Estimated by a model fitted to DFT

At the ML-predicted HSE06 level, Re on Zr's site next to Ta on Hf's site in Hf0.5Zr0.5O2 in hafnia's polar orthorhombic form, with Hf and Zr in alternate (001) planes shows an energy gain upon Re_Zr(+1) + Ta_Hf(+1) → Re_Zr–Ta_Hf(+2) of 0.02 eV.

At the ML-estimated HSE06 level, the Ce_O-Cu_i complex in ceria (CeO2) (space group Fm-3m) shows a E_B (neutral) of 1.08 eV.

At the surrogate HSE06 level, a Lu_Ga substitution paired with substitutional Sc on the Ga sublattice in wurtzite GaN (space group P63mc) shows a charge-neutral pair binding energy of -0.01 eV.

According to estimated HSE06, the first-neighbour pair formed by the B-on-Ga substitution and the Be-on-Ga substitution in ZB GaAs has a Fermi-level-dependent binding energy at the valence band's top of -0.07 eV.

At the surrogate HSE06 level, Nb on Ti's site next to Sc on Ti's site in rutile TiO2 shows a neutral-state association energy of 2.9 eV.

At the ML-estimated HSE06 level, a complex of a Si atom occupying a Hf site and a Li_i interstitial in monoclinic HfO2 shows a fixed-charge binding energy (q = -1) of 1.45 eV.

At the ML-predicted HSE06 level, a C_Al substitution next to interstitial Cu in θ-Al2O3 shows a pair binding energy at total charge 0 of 2.66 eV.

According to surrogate HSE06, the Sn_Ge-Zn_Ge complex in germanium has an association energy for Sn_Ge(0) + Zn_Ge(-2) → Sn_Ge–Zn_Ge(-2) of -0.08 eV.

At the estimated HSE06 level, Ti at a site normally held by W and one Cl atom in place of a host Se atom on neighbouring sites in bulk 2H-WSe2 shows a Fermi-level-dependent binding energy at mid-gap of 1.4 eV.

At the ML-predicted HSE06 level, a complex of a single Y atom replacing B and the N vacancy at nearest-neighbour separation in h-BN (space group P63/mmc) shows a binding energy (positive if they attract) (between neutral defects) of 3.96 eV.

At the ML-predicted HSE06 level, a complex of a P_C substitution and interstitial Cr in zinc-blende SiC shows a binding energy (positive if they attract) (between neutral defects) of 0.2 eV.

According to estimated HSE06, a complex of an interstitial Co atom and an interstitial C atom at nearest-neighbour separation in diamond cubic Si has a binding energy (attraction positive) for C_i(0) + Co_i(+1) → C_i–Co_i(+1) of 0.99 eV.